Machine-learning estimates, not calculations

Task: estimate the surrogate HSE06 result for a nearest-neighbor pair of a Ta atom occupying a Ga site and Sn on the Ga site in β-Ga2O3.
Answer: complex binding energy for total charge +3 -0.68 eV

Q: What does ML-estimated HSE06 give for a single O interstitial in the first coordination shell of substitutional Na on the Si site in low quartz (SiO2)?
A: The complex binding energy for total charge 0 is 3.17 eV.

Task: estimate the surrogate HSE06 result for the S-on-N substitution in the first coordination shell of a single Sr atom replacing Ga in wurtzite GaN in P63mc.
Answer: binding energy of the 0 complex 0.39 eV

Q: What does ML-estimated HSE06 give for the first-neighbour pair formed by one Fe atom in an interstitial position and La substituting for B in hexagonal BN?
A: The binding energy with pair and constituents neutral is 1.32 eV.

Q: What does ML-HSE06 give for the C_Hf-Si_Hf pair in HfZrO4 in Pc (an ordered alloy)?
A: The binding energy of the complex formed via C_Hf(+3) + Si_Hf(+1) → C_Hf–Si_Hf(+4) is 0.98 eV.

Task: estimate the estimated HSE06 result for the Se-on-C substitution and substitutional Sc on the Si site side by side in 4H-SiC.
Answer: fixed-charge binding energy (q = +1) 1.48 eV

Q: What does ML-estimated HSE06 give for the Pd_Si-Ni_i complex in diamond cubic Si?
A: The pair binding energy for a Fermi level at the conduction band's bottom is 0.53 eV.

Task: estimate the estimated HSE06 result for Zr occupying one O site as a nearest neighbour of substitutional Ge on the Zr site in monoclinic ZrO2 in P21/c.
Answer: binding energy of the -1 complex 2.79 eV

Q: What does estimated HSE06 give for the Sc-on-Zn substitution immediately neighbouring substitutional Re on the Ga site in crystalline InGaZnO4, with Ga and Zn ordered in rows?
A: The binding energy of the complex formed via Re_Ga(+3) + Sc_Zn(+1) → Re_Ga–Sc_Zn(+4) is -0.82 eV.

Task: estimate the surrogate HSE06 result for S in place of one Ge atom next to a C_i interstitial in alpha-Ge.
Answer: energy gain upon S_Ge(0) + C_i(0) → S_Ge–C_i(0) 2.15 eV

Q: What does ML-HSE06 give for Si at a site normally held by Sn directly beside a single Al atom replacing Sn in rutile SnO2 in P42/mnm?
A: The binding energy for Al_Sn(-1) + Si_Sn(0) → Al_Sn–Si_Sn(-1) is 0.07 eV.

Task: estimate the ML-HSE06 result for C on Al's site next to Si on Al's site in wurtzite AlN in P63mc.
Answer: binding energy (positive if they attract) (C_Al(+1) + Si_Al(+1) → C_Al–Si_Al(+2)) -0.17 eV

Task: estimate the surrogate HSE06 result for a single Sn atom replacing W next to La occupying one W site in bulk 2H-WSe2.
Answer: equilibrium binding energy at the conduction band's bottom -1.02 eV

Q: What does surrogate HSE06 give for a complex of cadmium on the hafnium site and a tungsten atom occupying a hafnium site in hafnon, HfSiO4?
A: The binding energy, neutral complex from neutral partners is 5.88 eV.

Task: estimate the ML-predicted HSE06 result for F replacing an As atom beside an Ag_Ga substitution in cubic GaAs.
Answer: binding energy with the Fermi level at the conduction band's bottom 0.99 eV

Task: estimate the surrogate HSE06 result for Mo on the Ti sublattice with a single Sb atom replacing Ti as its nearest neighbour in rutile TiO2.
Answer: binding energy (positive if they attract) (Fermi level at the host's own trapped hole's level) -0.05 eV

Q: What does ML-predicted HSE06 give for the Cd_Hf-H_i complex in polar orthorhombic HfO2 in Pca21?
A: The pair binding energy for a Fermi level at mid-gap is 0.83 eV.

Q: What does ML-estimated HSE06 give for the In_Mg-Te_O pair in periclase (MgO)?
A: The defect-pair binding energy for In_Mg(0) + Te_O(0) → In_Mg–Te_O(0) is 0.35 eV.

Q: What does ML-HSE06 give for the O interstitial and C occupying one Y site side by side in bixbyite Y2O3?
A: The energy released by the reaction C_Y(+1) + O_i(-2) → C_Y–O_i(-1) is 1.36 eV.

Q: What does ML-predicted HSE06 give for the Ag_Cd-Ta_Cd complex in zinc-blende CdTe?
A: The equilibrium binding energy at mid-gap is 0.3 eV.

Task: estimate the estimated HSE06 result for the nearest-neighbour pair of Cr at an interstitial site and substitutional Li on the Be site in wurtzite BeO.
Answer: pair binding energy at total charge -3 -0.8 eV

Task: estimate the ML-estimated HSE06 result for a complex of Cl substituting for C and a K atom at an interstitial site in diamond (C).
Answer: complex binding energy, Cl_C(0) + K_i(+1) → Cl_C–K_i(+1) 1.41 eV

Q: What does ML-estimated HSE06 give for one Fe atom in place of a host Zn atom immediately neighbouring Ag on the Zn sublattice in wurtzite ZnO?
A: The binding energy (Fermi level at the valence band's top) is 0 eV.

Task: estimate the estimated HSE06 result for a complex of one Ta atom in place of a host Al atom and Cu at a site normally held by Al at nearest-neighbour separation in rhombohedral LaAlO3.
Answer: binding energy (Fermi level at mid-gap) 0.64 eV

Task: estimate the surrogate HSE06 result for a hafnium atom occupying a tungsten site next to an extra, interstitial chlorine atom in bulk 2H-WS2.
Answer: stabilization energy of the pair in Hf_W(-1) + Cl_i(+1) → Hf_W–Cl_i(0) 1.26 eV